Rough figures, taken from calculations and perturbed at random

compound, space group, case, method, remark, result
monoclinic HfO2, P21/c, S on the O sublattice immediately neighbouring the Si-on-Hf substitution, approximate HSE06, S_O–Si_Hf(+4) has rearranged away from the named sites; a level of S_O–Si_Hf may be missing, complex binding energy for total charge +4 3.97 eV
theta-Al2O3, -, nearest-neighbor pair of a V_Al vacancy and F at an O site, approximate HSE06, -, binding energy (positive if they attract) (F_O(+1) + v_Al(-2) → F_O–v_Al(-1)) 2.22 eV
"hafnon, HfSiO4", -, P_Si-P_Si complex, approximate HSE06, -, binding energy (attraction positive) for P_Si(-1) + P_Si(+1) → P_Si–P_Si(0) 0.29 eV
diamond-cubic Ge, Fd-3m, complex of the Sb_Ge substitutional defect and a single B atom replacing Ge at nearest-neighbour separation, approximate HSE06, -, binding energy for all-neutral constituents 1.26 eV
4H-SiC, -, substitutional Ti on the Si site adjacent to substitutional P on the C site, approximate HSE06, -, transition level above valence band (+1/0) 2.92 eV
bixbyite Sc2O3, -, one N atom in place of a host O atom directly beside the V_O defect, approximate HSE06, -, energy gain upon N_O(-1) + v_O(0) → N_O–v_O(-1) -0.12 eV
diamond, -, first-neighbour pair formed by the Si_C substitutional defect and a vacant C site, approximate HSE06, -, transition level above valence band (0/-1) 1.5 eV
quartz (SiO2), P3221, N on O's site next to interstitial Na, approximate HSE06, -, binding energy for E_F pinned at the valence band's top -0.66 eV
zinc-blende InP, -, complex of Sn substituting for In and one Se atom in place of a host P atom at nearest-neighbour separation, approximate HSE06, -, pair binding energy at total charge +1 -0.67 eV
BN, P63/mmc, "O_i, q = 0, hexagonal", approximate HSE06, -, long-range migration barrier (within the (0 0 1) plane) 1.07 eV
monoclinic ZrO2, P21/c, one Ge atom in place of a host Zr atom with Nb at a site normally held by Zr as its nearest neighbour, approximate HSE06, -, binding energy (attraction positive) for Ge_Zr(+1) + Nb_Zr(+1) → Ge_Zr–Nb_Zr(+2) 0.1 eV
wurtzite GaN, -, vacant N site beside O substituting for N, approximate HSE06, -, equilibrium binding energy at mid-gap -0.42 eV
HfZrO4, Pc, "carbon substituting for oxygen beside aluminum on the hafnium site, an ordered alloy", approximate HSE06, -, binding energy (positive if they attract) (Al_Hf(-1) + C_O(+1) → Al_Hf–C_O(0)) 1.18 eV
monoclinic Ga2O3, -, Al_Ga-Ti_Ga pair, approximate HSE06, -, binding energy for E_F pinned at the conduction band's bottom 0.23 eV
wurtzite AlN, -, Ca_Al-Li_Al complex, approximate HSE06, -, thermodynamic charge transition level (-2/-3) from the valence band 3.02 eV
Si-I, -, Au occupying one Si site in the first coordination shell of a vacancy on the Si sublattice, approximate HSE06, -, neutral complex dissociation energy 3.79 eV
tetragonal SrTiO3, -, vacancy of Sr next to interstitial H, approximate HSE06, "sensitive to the host's soft mode; the perfect host can distort, which the reference lacks; the host may rearrange around v_Sr–H_i(+1)", +1/-1 level below the conduction band minimum 3.03 eV
MoS2, P63/mmc, "mobile interstitial K, q = +1, bulk 2H", approximate r2SCAN, "r2SCAN's barrier changed by -0.35 eV from the smaller supercell to the larger, so it may not be converged in the cell's size", migration barrier (within the (0 0 1) plane) 1.67 eV
zinc-blende BAs, -, extra H atom between lattice sites paired with the B vacancy at nearest-neighbour distance, approximate HSE06, -, energy gain upon v_B(-1) + H_i(0) → v_B–H_i(-1) 2.71 eV
beta-Si3N4, P63/m, complex of Ti substituting for Si and a missing Si atom, approximate HSE06, the host may rearrange around Ti_Si–v_Si(-2); Ti_Si–v_Si(-4) may not be converged; Ti_Si–v_Si can rearrange into a lower defect, transition level below conduction band (-2/-4) 3.29 eV
hexagonal La2O3, -, Al on La's site next to Si on La's site, approximate HSE06, -, binding energy for all-neutral constituents -0.72 eV
bixbyite Y2O3, -, O vacancy immediately neighbouring a vacant O site, approximate HSE06, -, binding energy in the neutral charge state 0.69 eV
TiO2, -, "+3 state of Ga on interstitial sites, rutile", approximate r2SCAN, -, diffusion barrier (along [0 0 1]) 0.11 eV
alpha-CaF2, -, H_i interstitial beside Y replacing a Ca atom, approximate HSE06, the host may rearrange around Y_Ca–H_i(-1), 0/-1 transition level relative to the CBM (downward) 0.65 eV